According to ML-r2SCAN+rVV10, a TiO₂(110) (P4₂/mnm)/La₂Zr₂O₇(110) junction (remark: this method failed a lab check) has a work of separation of 1.14 J/m².
At the ML-r2SCAN+rVV10 level, a Pb(111)/TaO₂(101) junction, coincidence cell 2 (remark: this method failed a lab check) shows a work of separation of 0.92 J/m².
At the ML-r2SCAN+rVV10 level, Fm-3m PbF2(110) on P63/mmc PtSb(10-10) (remark: this method failed a lab check) shows a work of separation of 0.44 J/m².
At the ML-r2SCAN+rVV10 level, a LaYO₃(100)/CaCrO₄(100) junction (remark: this method failed a lab check) shows a work of separation of 1.16 J/m².
According to ML-r2SCAN+rVV10, P-3m1 CaCd2As2(0001) on P63/mmc Ti2AlC(0001) (remark: this method failed a lab check) has a work of separation of 2.68 J/m².
According to ML-r2SCAN+rVV10, a LaGaO₃(100)/Ba₂TiO₄(10-1) junction (remark: this method failed a lab check) has a work of separation of 1.69 J/m².
At the ML-r2SCAN+rVV10 level, an YCuO₂(11-20)/Ge₂As₂Te₅(0001) junction (remark: this method failed a lab check) shows a work of separation of 0.49 J/m².
At the ML-r2SCAN+rVV10 level, a Sn(100)/PtTe(0001) junction, coincidence cell 2 (remark: this method failed a lab check) shows a work of separation of 0.61 J/m².
According to ML-r2SCAN+rVV10, a Fe(100)/SiGe(110) junction (remark: this method failed a lab check) has a work of separation of 3.03 J/m².
At the ML-r2SCAN+rVV10 level, a β-Co(111)/SrTiO₃(110) junction (remark: this method failed a lab check) shows a work of separation of 1.37 J/m².
According to ML-r2SCAN+rVV10, a NaTmS₂(0001)/orthorhombic AlNbO₄(010) junction (remark: this method failed a lab check) has a work of separation of 0.56 J/m².
At the ML-r2SCAN+rVV10 level, a Ba₂ZrO₄(001)/DyCl₃(001) junction (remark: this method failed a lab check) shows a work of separation of 0.21 J/m².